Estimated by a model fitted to DFT

- Fm-3m Yb(100) on P63/mmc Cr2AlC(0001): ML-r2SCAN+rVV10 W_sep 2.41 J/m²
- R-3m PtCoO2(01-12) on P42/mnm ZnF2(100): ML-r2SCAN+rVV10 (remark: this method failed a lab check: work of separation) W_sep 0.94 J/m²
- YAlO3(100) covered by PbS(110): ML-r2SCAN+rVV10 W_sep 0.8 J/m²
- Ge2As2Te5(0001) covered by cubic CdS(111)A: ML-r2SCAN+rVV10 W_sep 0.32 J/m²
- CoAl(110) coating on YF3(111): ML-r2SCAN+rVV10 (remark: this method failed a lab check: a work of adhesion's change between two substrates) W_sep 0.68 J/m²
- TiSi2(001) (Cmcm) covered by Ta3B2(100): ML-r2SCAN+rVV10 W_sep 3.68 J/m²
- P-3m1 Ge2Sb2Te5(0001) on R-3m B(01-12): ML-r2SCAN+rVV10 W_sep 2.07 J/m²
- GaS(0001) covered by V(100): ML-r2SCAN+rVV10 (remark: this method failed a lab check: work of separation) W_sep 2.6 J/m²
- Fd-3m MgCu2(111) on P42/nmc ZrO2(001): ML-r2SCAN+rVV10 (remark: this method failed a lab check: work of separation) W_sep 1.22 J/m²
- YNi2(110) covered by Na(100): ML-r2SCAN+rVV10 W_sep 1.22 J/m²
- NdTe(100) covered by Pt(100): ML-r2SCAN+rVV10 W_sep 3.16 J/m²
- Pm-3m MgAu(111) on Pm-3m Cu3Au(111): ML-r2SCAN+rVV10 W_sep 2.33 J/m²
- Cmmm Nb5B6(010) on P4/nmm PrOBr(001): ML-r2SCAN+rVV10 (remark: this method failed a lab check: work of separation) W_sep 0.74 J/m²
- Sc4C3(110) covered by BaMg2P2(10-11): ML-r2SCAN+rVV10 W_sep 1.44 J/m²
- GeSe(100) covered by YNiBi(110): ML-r2SCAN+rVV10 W_sep 1 J/m²
- Ta2B(001) covered by NiS(02-21): ML-r2SCAN+rVV10 W_sep 4.19 J/m²
- Rb2PtS2(011) covered by Cu2CdSiTe4(103): ML-r2SCAN+rVV10 W_sep 0.54 J/m²
- ZnSe(110) covered by TaN(10-11) (P-6m2): ML-r2SCAN+rVV10 (remark: this method failed a lab check: work of separation) W_sep 2.38 J/m²
- Ge2ON2(110) covered by CaPdF6(01-12): ML-r2SCAN+rVV10 W_sep 1.08 J/m²
- tetragonal MoO2(100) covered by cubic TaN(100): ML-r2SCAN+rVV10 W_sep 2.2 J/m²
- P-62m TaN(11-20) on Fd-3m Ti2C(100): ML-r2SCAN+rVV10 W_sep 3.16 J/m²
- polar orthorhombic ZrO2(110) covered by CuSe2(010): ML-r2SCAN+rVV10 (remark: this method failed a lab check: work of separation) W_sep 0.7 J/m²
- Li2S(110) covered by Si(110): ML-r2SCAN+rVV10 W_sep 1.25 J/m²
- FePd(001) covered by Pd7Se4(010): ML-r2SCAN+rVV10 W_sep 3.32 J/m²